- intermetallic AgAlSn (P2$_{1}$/m): ML-DFT (r2SCAN) energy of formation 0.07 eV per atom
- Cd$_{0.9375}$Mg$_{0.0625}$S$_{0.5625}$Te$_{0.4375}$–ZnTe heterointerface on InAs(110): ML-HSE06+SOC (remark: this method failed a lab check) hole barrier from the first layer into the second -0.50 eV
- calcium aluminum phosphide (Ca$_{5}$Al$_{2}$P$_{6}$) (Pbam): ML-DFT (r2SCAN) hole mass 0.65 m_e
- monolayer MoSi2N4 on Sb(01-12): ML-r2SCAN+rVV10 with HSE06 band edges (remark: this method failed a lab check) electron barrier 0.47 eV
- platinum rhodium selenide (PtRh$_{5}$Se$_{8}$) (F$\bar{4}$3m), (110)-oriented surface: ML-DFT (r2SCAN) surface energy 0.74 J/m²
- La4PSe3 (C2/m): ML-r2SCAN+rVV10 bulk modulus 76 GPa
- In$_{0.37}$P$_{0.28}$Ga$_{0.22}$Hf$_{0.13}$O$_{1.845}$ glass: ML-r2SCAN+rVV10 (remark: a learned potential made the glass) formation energy -2.36 eV/atom
- intermetallic MgV$_{2}$MoAu$_{5}$ (P6/mmm): ML-DFT (r2SCAN) shear modulus 48.7 GPa
- Si$_{0.64}$Mg$_{0.3}$P$_{0.06}$O$_{1.73}$ glass: ML-r2SCAN+rVV10 (remark: a learned potential made the glass) Young's modulus 76 GPa
- Co$_{68}$Si$_{26}$W$_{6}$ glass: ML-DFT (r2SCAN) (remark: a learned potential made the glass) density 8.65 g/cm³
- Sn(PO$_{4}$)(OH) (P$\bar{1}$): ML-DFT (r2SCAN) hole mass 3.4 m_e
- amorphous SiO$_{0.44}$N$_{1.04}$ in contact with Ge: ML-r2SCAN with hybrid band edges (remark: a learned potential made the glass; this method failed a lab check) electron barrier 3.11 eV